compound, space group, case, theory, energy to exchange two nearby atoms [eV]
La4RuSn3, Pmm2, "Sn and Ru on each other's sites, charge: 0", ML-r2SCAN meta-GGA, 0.72
Ni9O13, P1, "O and Ni on each other's sites, charge: 0", ML-r2SCAN meta-GGA, 4.54
cubic Al4SnS4, "Pa-3, #205", "Al_Sn + Sn_Al antisite pair, charge: 0", ML-r2SCAN+rVV10, 2.23
monoclinic RbTaNb2O8, "C2/c, #15", "Nb_Ta + Ta_Nb antisite pair, charge: 0", ML-r2SCAN meta-GGA, 0.21
rhombohedral Y2Pd14B5, "R-3, #148", "Pd_Y + Y_Pd antisite pair, charge: 0", ML-r2SCAN meta-GGA, 2.41
cubic Ga4Sb3As, "P-43m, #215", "As_Sb + Sb_As antisite pair, charge: 0", ML-r2SCAN+rVV10, -0.15
Sc17AlNi2Bi4Sb2, Pmm2, "Al and Sc on each other's sites, charge: 0", ML-r2SCAN meta-GGA, 1.17
monoclinic CsCuSiS3, "C2/m, #12", "Cs_Si + Si_Cs antisite pair, charge: 0", ML-r2SCAN meta-GGA, 4.09
orthorhombic LaRh4Si2, "Pnnm, #58", "Rh_Si + Si_Rh antisite pair, charge: 0", ML-r2SCAN meta-GGA, 2.53
orthorhombic TiRuRhPt, "Pmmm, #47", "Rh_Ru + Ru_Rh antisite pair, charge: 0", ML-r2SCAN meta-GGA, -0.05
tetragonal Ca2Cu4SbAs3, "P-4m2, #115", "As_Cu + Cu_As antisite pair, charge: 0", ML-r2SCAN meta-GGA, 1.44
orthorhombic PO(AsO4), "Pnma, #62", "As_P + P_As antisite pair, charge: 0", ML-r2SCAN meta-GGA, 1.34
monoclinic BaZnSb2O5, "C2/c, #15", "Ba_Zn + Zn_Ba antisite pair, charge: 0", ML-r2SCAN meta-GGA, 2.69
rhombohedral CaPdCl6, "R-3, #148", "Ca_Pd + Pd_Ca antisite pair, charge: 0", ML-r2SCAN meta-GGA, 2.29
PbY4Ti3O14, R-3m, "Ti and Pb on each other's sites, charge: 0", ML-r2SCAN meta-GGA, 0.22
monoclinic MgRh2Zn6, "C2/m, #12", "Zn_Rh + Rh_Zn antisite pair, charge: 0", ML-r2SCAN meta-GGA, 0.34
triclinic Y16NiW7O48, "P1, #1", "Ni_W + W_Ni antisite pair, charge: 0", ML-r2SCAN meta-GGA, 1.67
cubic LuIn3P4, "P-43m, #215", "In_Lu + Lu_In antisite pair, charge: 0", ML-r2SCAN meta-GGA, 0.00
tetragonal LaCu4Sn, "I4mm, #107", "La_Sn + Sn_La antisite pair, charge: 0", ML-r2SCAN meta-GGA, 2.06
triclinic Sr9Fe8CoAg3, "P-1, #2", "Co_Fe + Fe_Co antisite pair, charge: 0", ML-r2SCAN meta-GGA, -0.05
AgNbO3, P4mm, "Ag and O on each other's sites, charge: 0", ML-r2SCAN+rVV10, 4.64
CaIn, Fdd2, "In and Ca on each other's sites, charge: 0", ML-r2SCAN meta-GGA, 1.76
hexagonal WMnP2, "P6_3/mmc, #194", "Mn_W + W_Mn antisite pair, charge: 0", ML-r2SCAN meta-GGA, 2.12
monoclinic Y3CoAl, "C2/m, #12", "Co_Y + Y_Co antisite pair, charge: 0", ML-r2SCAN meta-GGA, 2.85
tetragonal LaAg35, "P4/mmm, #123", "Ag_La + La_Ag antisite pair, charge: 0", ML-r2SCAN meta-GGA, 1.33
tetragonal LaMn2Ge2, "I4/mmm, #139", "Ge_Mn + Mn_Ge antisite pair, charge: 0", ML-r2SCAN meta-GGA, 2.53
tetragonal Ca3Pt2Au, "P4/mmm, #123", "Ca_Pt + Pt_Ca antisite pair, charge: 0", ML-r2SCAN meta-GGA, 2.97
cubic RhGa, "Pm-3m, #221", "Ga_Rh + Rh_Ga antisite pair, charge: 0", ML-r2SCAN meta-GGA, 2.98
ScRh4In3, P-62m, "Sc and Rh on each other's sites, charge: 0", ML-r2SCAN meta-GGA, 1.89
tetragonal AgGaS2 (silver gallium sulfide), "I-42d, #122", "Ag_Ga + Ga_Ag antisite pair, charge: 0", ML-r2SCAN meta-GGA, 1.80
hexagonal Zr5GeAs3, "P6_3/mcm, #193", "Ge_As + As_Ge antisite pair, charge: 0", ML-r2SCAN meta-GGA, 0.74
rhombohedral InRh(BO3)2, "R-3, #148", "B_In + In_B antisite pair, charge: 0", ML-r2SCAN meta-GGA, 4.57